A fitted model's guesses.

ML-r²SCAN with HSE06 band edges predicts that a substitutional silicon impurity at the aluminum site (Si(Al)) in cubic AlAs [F-43m] (in the growth that favours it most) (remark: further charges may be stable) has a defect formation energy at mid-gap of 0.33 eV. ML-HSE06 + spin-orbit coupling predicts that the Mg₀.₈₇₅Cd₀.₁₂₅S/ZnSe₀.₆₂₅S₀.₃₇₅ interface, (001) orientation, at the in-plane lattice constant of ZnSe (remark: this method failed a lab check) has a VBO (first layer relative to the second layer) of -1.31 eV. ML-r²SCAN+rVV10 gives bilayer NbNSe₄ (remark: this method failed a lab check) a W_sep of 0.294 J/m². ML-r²SCAN+rVV10 gives non-crystalline Se-Na-S (31 at.% Na and 23 at.% S, balance Se) (remark: a learned potential made the glass) a formation energy relative to the pure elements of -0.38 eV atom⁻¹. ML-G0W0 with spin-orbit coupling predicts that orthorhombic Ba₄Sb₂Se [Pbam] has a predicted energy gap of 1.29 eV. ML-r²SCAN+rVV10 with HSE06 band edges gives a cubic CaO (100)/tetragonal HgCdTe₂ (100) [zincblende (110)] junction, lattice match 3 a VBO (film relative to the substrate) of -1.42 eV. ML-HSE06 + spin-orbit coupling predicts that InAs/In0.4375Ga0.5625As0.5Sb0.5 on In0.625Al0.375As(001) (remark: this method failed a lab check) has a CBO (second layer relative to the first layer) of 0.47 eV. ML-RPBE gives the (10-12) face of ganomalite (Ca₅Pb₉MnSi₉O₃₃) an OH adsorption energy (RPBE) of -0.05 eV. ML-r²SCAN gives orthorhombic TaWC(111) [Cmcm] an electron work function of 4.34 eV. ML-HSE gives CsKCdCl4 [Cc] a clamped-ion dielectric permittivity ε(∞) of 2.54. ML-r²SCAN predicts that cubic Re₃Pd₄Pb₃(221) [Pm-3m] has an electron work function of 4.23 eV. ML-r²SCAN+rVV10 with HSE06 band edges predicts that a film of hexagonal TaSi₂ (10-10) on tetragonal FeGa₃ (101) (remark: this method failed a lab check) has an E_c − E_F at the interface of 0.36 eV.